# Values estimated by a neural network for known or invented materials (not first-principles results)

ML-r2SCAN+rVV10 run on CaCu2F12 (P-4m2) finished: hole mass = 4 m_e
ML-r2SCAN+rVV10 run on Si11H8AuBr2N (Cm) finished: hole mass = 1.1 m_e
ML-r2SCAN+rVV10 run on P8H20AgBiI5N (P-1) finished: hole mass = 2.2 m_e
ML-DFT-r2SCAN run on Zn2Sn2SbP3 (P222_1) finished: hole mass = 0.3 m_e